Within ML-r2SCAN meta-GGA, the (10-13) face of hexagonal uranium aluminum carbide (UAl3C3) (space group P63/mmc) is found to have a surface energy of 1.9 J m-2.